Machine-learning estimates, not calculations

film of Y5Si3(0001) [P63/mcm] on Re(0001) [P63/mmc] / ML-estimated r²SCAN+rVV10 / interfacial work of separation: 3.52 J/m²
film of Cr5B3(001) [I4/mcm] on XeF4(10-2) [P21/c] / ML-estimated r²SCAN+rVV10 (remark: this method failed a lab check: work of separation) / interfacial work of separation: 5.99 J/m²